Sb2Te3(0001)/BaO(100) stack
functional: ML-r2SCAN+rVV10 with HSE06 band edges
valence offset (film less substrate): 0.40 eV

tetragonal CoLa2SrO6 in I-4m2
functional: ML-r2SCAN+U and PBEsol+U
electronic permittivity: 6.91